La2Ni3 on GaP(001) | ML-r2SCAN with HSE06 band edges (remark: this method failed a lab check) | n-SBH 0.9 eV
a-As₉Ge₂₆S₁₂Se₅₃ | ML-r2SCAN+D3 (remark: a learned potential made the glass) | formation energy per atom (ΔEf) -0.2 eV per atom